Neural-network predictions for real and hypothetical materials

Cu7Be (Fm-3m), (211) surface / ML-r2SCAN / surface energy σ: 1.85 J m-2
rhombohedral MnGeTe₂ (R-3m), (20-25) face / ML-r²SCAN+rVV10 / surface energy σ: 0.45 J m-2
trigonal FeTi₂O₆ (P-31m), (10-11) face / ML-PBEsol / surface energy σ: 0.72 J m-2
cubic SiZrZn₂ (Fm-3m), (100) face / ML-r2SCAN / surface energy σ: 0.89 J m-2
monoclinic SnGeSe₃ (C2/m), (001) face / ML-r2SCAN / surface energy σ: 0.05 J m-2
orthorhombic ScAlC (Cmcm), (130) face / ML-r2SCAN / surface energy σ: 1.50 J m-2
Hg2HfS2 (P-3), (0001) surface / ML-r2SCAN / surface energy σ: 0.10 J m-2
monoclinic Rb₅WSbSe₈ (C2), (001) face / ML-r²SCAN+rVV10 / surface energy σ: 0.24 J m-2